Surrogate-model predictions (not simulated directly)

When rhombohedral LaNbTlN₃O₁₂ (R3m) is calculated with ML-r2SCAN+rVV10, the mh* is 7 m0.
We ran ML-r2SCAN+rVV10 on orthorhombic SrPoS₃ (Pnma) and found that its mh* is 0.9 m0.